compound  theory  remark  threshold shift [V]
amorphous SiO2/HfO2 gate stack with 50% Ba–50% U oxide dipole layer  ML-r2SCAN  a learned potential made the glass; this method failed a lab check; the HfO2 is largely crystalline  -0.60
amorphous SiO2/HfO2 gate stack with 50% Sn–50% La oxide dipole layer  ML-r2SCAN  a learned potential made the glass; this method failed a lab check; the HfO2 is largely crystalline  -0.36
amorphous SiO2/HfO2 with an oxide layer of 50% Ra and 50% Po  ML-r2SCAN  a learned potential made the glass; this method failed a lab check; the HfO2 is largely crystalline  -1.31
amorphous SiO2–HfO2 dielectric stack whose Sc–Yb–O interlayer contains 3.6×10¹⁴ cations per square centimetre (50% Sc and 50% Yb)  ML-r2SCAN  a learned potential made the glass; this method failed a lab check; the HfO2 is largely crystalline  -0.18
amorphous SiO2/HfO2 gate stack with 75% Ac–25% In oxide dipole layer  ML-r2SCAN  a learned potential made the glass; this method failed a lab check; the HfO2 is largely crystalline  -0.55
amorphous SiO2/HfO2 gate stack with 50% Dy–50% W oxide dipole layer  ML-r2SCAN  a learned potential made the glass; this method failed a lab check; the HfO2 is largely crystalline  -0.21
amorphous SiO2/HfO2 with a dipole layer of Ce oxide  ML-r2SCAN  a learned potential made the glass; this method failed a lab check; the HfO2 is largely crystalline  -0.49
amorphous SiO2/HfO2 gate stack with 75% Ti–25% Po oxide dipole layer  ML-r2SCAN  a learned potential made the glass; this method failed a lab check; the HfO2 is largely crystalline  -0.57
amorphous SiO2/HfO2 gate stack with 75% Ba–25% Sm oxide dipole layer  ML-r2SCAN  a learned potential made the glass; this method failed a lab check; the HfO2 is largely crystalline  -1.19
amorphous SiO2/HfO2 gate stack with 50% Dy–50% Y oxide dipole layer  ML-r2SCAN  a learned potential made the glass; this method failed a lab check; the HfO2 is largely crystalline  -0.39
amorphous SiO2/HfO2 gate stack with 75% La–25% Mo oxide dipole layer  ML-r2SCAN  a learned potential made the glass; this method failed a lab check; the HfO2 is largely crystalline  -0.52
amorphous SiO2/HfO2 with an oxide layer of 50% W and 50% U  ML-r2SCAN  a learned potential made the glass; this method failed a lab check; the HfO2 is largely crystalline  -0.24
amorphous SiO2/HfO2 with an oxide layer of 50% W and 50% Nb  ML-r2SCAN  a learned potential made the glass; this method failed a lab check; the HfO2 is largely crystalline  -0.21
amorphous SiO2/HfO2 with an oxide layer of 75% Th and 25% Ca  ML-r2SCAN  a learned potential made the glass; this method failed a lab check; the HfO2 is largely crystalline  -0.54
amorphous SiO2/HfO2 with an oxide layer of 75% Dy and 25% In  ML-r2SCAN  a learned potential made the glass; this method failed a lab check; the HfO2 is largely crystalline  -0.32
amorphous SiO2/HfO2 gate stack with 75% Bi–25% Pr oxide dipole layer  ML-r2SCAN  a learned potential made the glass; this method failed a lab check; the HfO2 is largely crystalline  -0.70
amorphous SiO2/HfO2 gate stack with 75% Ca–25% Mo oxide dipole layer  ML-r2SCAN  a learned potential made the glass; this method failed a lab check; the HfO2 is largely crystalline  -0.67
a-SiO2/BeO_x/a-HfO2 (10.9×10¹⁴ Be atoms/cm² in the interlayer)  ML-r2SCAN  a learned potential made the glass; this method failed a lab check; the HfO2 is largely crystalline  0.05
amorphous SiO2/HfO2 with an oxide layer of 75% Nb and 25% Ti  ML-r2SCAN  a learned potential made the glass; this method failed a lab check; the HfO2 is largely crystalline  -0.20
amorphous SiO2/HfO2 gate stack with 50% Sc–50% Ti oxide dipole layer  ML-r2SCAN  a learned potential made the glass; this method failed a lab check; the HfO2 is largely crystalline  -0.07
amorphous SiO2/HfO2 with an oxide layer of 75% Y and 25% Ga  ML-r2SCAN  a learned potential made the glass; this method failed a lab check; the HfO2 is largely crystalline  -0.29
amorphous SiO2–HfO2 dielectric stack whose Ag–Lu–O interlayer contains 10.9×10¹⁴ cations per square centimetre (50% Ag and 50% Lu)  ML-r2SCAN  a learned potential made the glass; this method failed a lab check; the HfO2 is largely crystalline  -0.80
amorphous SiO2–HfO2 dielectric stack whose La–W–O interlayer contains 3.6×10¹⁴ cations per square centimetre (50% La and 50% W)  ML-r2SCAN  a learned potential made the glass; this method failed a lab check; the HfO2 is largely crystalline  -0.42
amorphous SiO2/HfO2 gate stack with 50% Ba–50% Li oxide dipole layer  ML-r2SCAN  a learned potential made the glass; this method failed a lab check; the HfO2 is largely crystalline  -1.20
amorphous SiO2/HfO2 gate stack with 50% Po–50% Gd oxide dipole layer  ML-r2SCAN  a learned potential made the glass; this method failed a lab check; the HfO2 is largely crystalline  -0.76
a-SiO2/CeO_x/a-HfO2 (10.9×10¹⁴ Ce atoms/cm² in the interlayer)  ML-r2SCAN  a learned potential made the glass; this method failed a lab check; the HfO2 is largely crystalline  -0.49
amorphous SiO2/HfO2 gate stack with 50% Ce–50% Nb oxide dipole layer  ML-r2SCAN  a learned potential made the glass; this method failed a lab check; the HfO2 is largely crystalline  -0.44
amorphous SiO2/HfO2 gate stack with 50% Ba–50% In oxide dipole layer  ML-r2SCAN  a learned potential made the glass; this method failed a lab check; the HfO2 is largely crystalline  -0.91
amorphous SiO2/HfO2 gate stack with 50% La–50% Gd oxide dipole layer  ML-r2SCAN  a learned potential made the glass; this method failed a lab check; the HfO2 is largely crystalline  -0.56
a-SiO2/PoO_x/a-HfO2 (10.9×10¹⁴ Po atoms/cm² in the interlayer)  ML-r2SCAN  a learned potential made the glass; this method failed a lab check; the HfO2 is largely crystalline  -0.84
amorphous SiO2/HfO2 gate stack with 75% Zr–25% La oxide dipole layer  ML-r2SCAN  a learned potential made the glass; this method failed a lab check; the HfO2 is largely crystalline  -0.26
amorphous SiO2/HfO2 with a dipole layer of Sm oxide  ML-r2SCAN  a learned potential made the glass; this method failed a lab check; the HfO2 is largely crystalline  -0.49